Surrogate-model predictions

surrogate r2SCAN+rVV10 run on Cmcm ScSi(001) on F-43m AlSb(110) (remark: this method failed a lab check: work of separation) finished: interface separation energy = 1.23 J m⁻²
surrogate r2SCAN+rVV10 run on fcc Ag(111)/cubic YIr2(100) junction finished: interface separation energy = 2.54 J m⁻²
surrogate r2SCAN+rVV10 run on orthorhombic ScAlN2(010) [wurtzite (10-10)]/rhombohedral AlF3(10-14) junction finished: interface separation energy = 2.28 J m⁻²
surrogate r2SCAN+rVV10 run on pyrite-type CuS2(110)/hexagonal Hf5Ge3(10-11) junction finished: interface separation energy = 3.92 J m⁻²
surrogate r2SCAN+rVV10 run on cubic Nb3Ge(100)/cubic ScB12(100) junction finished: interface separation energy = 5.24 J m⁻²
surrogate r2SCAN+rVV10 run on CsCl-type NdCd(100)/fcc Au(110) junction finished: interface separation energy = 3.4 J m⁻²
surrogate r2SCAN+rVV10 run on interface between CuZn(110) and diamond-structured C(111) (remark: this method failed its lab check) finished: work of interfacial separation per unit area = 1.35 J m⁻²
surrogate r2SCAN+rVV10 run on Pmmn Cu3Al(021) on P-62m CaAgAs(10-10) (remark: this method failed a lab check: work of separation) finished: interface separation energy = 2.09 J m⁻²
surrogate r2SCAN+rVV10 run on Fm-3m K2O(110) on P4/nmm LaCuOSe(100) finished: interface separation energy = 1.04 J m⁻²
surrogate r2SCAN+rVV10 run on interface between Au(001) and GaN(10−10) (remark: this method failed its lab check) finished: work of interfacial separation per unit area = 1.61 J m⁻²
surrogate r2SCAN+rVV10 run on I4/mmm MoSi2(001) on Im-3m W(111) finished: interface separation energy = 4.65 J m⁻²
surrogate r2SCAN+rVV10 run on Sn(100) on LaInO3(001) (orthorhombic perovskite structure) (remark: this method failed a lab check: a work of adhesion's change between two substrates) finished: work of interfacial separation per unit area = 0.9 J m⁻²
surrogate r2SCAN+rVV10 run on tetragonal Ba2OTe(001)/CaFe2O4-type SrIn2O4(001) junction finished: interface separation energy = 0.79 J m⁻²
surrogate r2SCAN+rVV10 run on orthorhombic CrB(111)/hexagonal GaN(10-10) junction (remark: this method failed a lab check: work of separation) finished: interface separation energy = 2.29 J m⁻²
surrogate r2SCAN+rVV10 run on perovskite Ti3AlC(110)/monoclinic Nb2Se3(10-1) junction finished: interface separation energy = 2.85 J m⁻²
surrogate r2SCAN+rVV10 run on tetragonal Nb21S8(100)/hexagonal Nb3Se4(11-20) junction finished: interface separation energy = 1.84 J m⁻²